Estimated by a model fitted to DFT

HfO$_{2}$ [Pca2$_{1}$], N–Co defect pair (N$_{O}$–Co$_{i}$); ML-predicted HSE06; binding energy (positive if they attract) (Fermi level at the conduction band's bottom): -0.02 eV
cubic diamond (C), B–F defect pair (B$_{C}$–F$_{i}$); estimated HSE06; binding energy (positive if they attract) (Fermi level at mid-gap): -1.4 eV
monoclinic Ga$_{2}$O$_{3}$, F–Te defect pair (F$_{O}$–Te$_{O}$); ML-estimated HSE06; binding energy (positive if they attract) (Fermi level at the host's own trapped hole's level): -0.87 eV
B4 ZnO, C–Y defect pair (C$_{Zn}$–Y$_{Zn}$); ML-HSE06; binding energy (positive if they attract) (between neutral defects): 0.81 eV
theta-Al2O3 [C2/m], Si on Al's site next to interstitial Li; surrogate HSE06; binding energy (positive if they attract) (Si_Al(+1) + Li_i(+1) → Si_Al–Li_i(+2)): -0.48 eV
monoclinic ZrO2 [P21/c], Na on Zr's site next to interstitial O; surrogate HSE06; binding energy (positive if they attract) (between neutral defects): 2.38 eV
4H-SiC, Te–Cr defect pair (Te$_{C}$–Cr$_{i}$); ML-estimated HSE06; binding energy (positive if they attract) (Te_C(+2) + Cr_i(+2) → Te_C–Cr_i(+4)): -1.5 eV